Machine-learning estimates, not calculations

Crystal	Functional	Remark	Work of separation W$_{sep}$ [J/m2]
V(110) coating on olivine-structured BeAl$_2$O$_4$(101)	ML-predicted r2SCAN+rVV10	this method failed a lab check: a work of adhesion's change between two substrates	2.2
ScPtSb(110) [F$\bar{4}$3m] on Mg$_2$Si(110) [Fm$\bar{3}$m]	ML-predicted r2SCAN+rVV10	-	2.1
In(101) [I4/mmm] on Ge$_2$ON$_2$(110) [Cmc2$_1$]	ML-predicted r2SCAN+rVV10	this method failed a lab check: work of separation	1.5
Y$_3$TaO$_7$(010) [C222$_1$] on Sr$_3$GeO(010) [Pnma]	ML-predicted r2SCAN+rVV10	-	1.6
Fm-3m LiI(110) on Pnma ScAlO3(001)	ML-predicted r2SCAN+rVV10	-	0.7
Fm-3m SrF2(111) on Pnnm InS(010)	ML-predicted r2SCAN+rVV10	-	0.3
R-3m Bi2Te3(0001) on P63/mmc GaSe(0001)	ML-predicted r2SCAN+rVV10	-	0.2
Ta$_2$AlC(0001) [P6$_3$/mmc] on CaI$_2$(0001) [P$\bar{3}$m1]	ML-predicted r2SCAN+rVV10	this method failed a lab check: work of separation	0.4
C2/m In2Ge2O7(110) on I4/mmm Sr2ZnN2(110)	ML-predicted r2SCAN+rVV10	-	1.2
Ru$_4$Si$_3$(001) [Pnma] on TaN(10$\bar{1}$0) [P$\bar{6}$2m]	ML-predicted r2SCAN+rVV10	-	3.9
Au(111) [Fm$\bar{3}$m] on HfSi$_2$(021) [Cmcm]	ML-predicted r2SCAN+rVV10	-	2.4
Al(110) [Fm$\bar{3}$m] on CrN(100) [Fm$\bar{3}$m]	ML-predicted r2SCAN+rVV10	this method failed a lab check: work of separation	1.8
MoTe$_2$(001) [P2$_1$/m] on LiPb(11$\bar{2}$0) [R$\bar{3}$m]	ML-predicted r2SCAN+rVV10	-	0.5
Li(110) [Im$\bar{3}$m] on MoP$_2$(010) [Cmc2$_1$]	ML-predicted r2SCAN+rVV10	-	2.1
Hf$_3$Ge$_2$(100) [P4/mbm] on Ni$_3$C(11$\bar{2}$3) [R$\bar{3}$c]	ML-predicted r2SCAN+rVV10	-	4.4
PdCu$_3$(111) [Pm$\bar{3}$m] on Co(0001) [P6$_3$/mmc]	ML-predicted r2SCAN+rVV10	-	3.5
W(110) [Im$\bar{3}$m] on MnIr(101) [P4/mmm]	ML-predicted r2SCAN+rVV10	-	5
R-3m SrSn2As2(0001) on R-3 YI3(0001)	ML-predicted r2SCAN+rVV10	this method failed a lab check: work of separation	0.3
WP$_2$(021) [Cmc2$_1$] on TaAs$_2$(20$\bar{1}$) [C2/m]	ML-predicted r2SCAN+rVV10	-	1.4
I4/mmm TiAl3(001) on Fm-3m CaSe(100)	ML-predicted r2SCAN+rVV10	this method failed a lab check: work of separation	0.8
V$_6$Si$_5$(110) [Ibam] on Ta(110) [Im$\bar{3}$m]	ML-predicted r2SCAN+rVV10	-	4.5
Ta(110) [Im$\bar{3}$m] on NbAu$_2$(10$\bar{1}$1) [P6/mmm]	ML-predicted r2SCAN+rVV10	-	4.7
NbGa$_3$(112) [I4/mmm] on ScB$_{12}$(100) [Fm$\bar{3}$m]	ML-predicted r2SCAN+rVV10	-	3.2
P-6m2 MoC(11-20) on R-3m MgCN2(01-12)	ML-predicted r2SCAN+rVV10	this method failed a lab check: work of separation	1.4
MoO$_2$(100) [P4$_2$/mnm] on SrCaGe(001) [Pnma]	ML-predicted r2SCAN+rVV10	this method failed a lab check: work of separation	1.6
Pnma CaTiO3(001) on P3121 GeO2(10-10)	ML-predicted r2SCAN+rVV10	-	2.3
NbAs(001) [I4$_1$md] on Zr$_2$Se(110) [Pnnm]	ML-predicted r2SCAN+rVV10	-	3.9
Ho(0001) [P6$_3$/mmc] on Rb$_2$TeCl$_6$(111) [Fm$\bar{3}$m]	ML-predicted r2SCAN+rVV10	this method failed a lab check: work of separation	1.9
RuO$_2$(110) [P4$_2$/mnm] on Pd(100) [Fm$\bar{3}$m]	ML-predicted r2SCAN+rVV10	-	2
ScPt$_3$(100) [Pm$\bar{3}$m] on ZnS(100) [F$\bar{4}$3m]	ML-predicted r2SCAN+rVV10	this method failed a lab check: work of separation	1.9
LiPd(10$\bar{1}$1) [P$\bar{6}$m2] on ZnAl$_2$O$_4$(111) [Fd$\bar{3}$m]	ML-predicted r2SCAN+rVV10	this method failed a lab check: work of separation	3.2
FeRh(100) [Pm$\bar{3}$m] on TiB(001) [Pnma]	ML-predicted r2SCAN+rVV10	-	6.1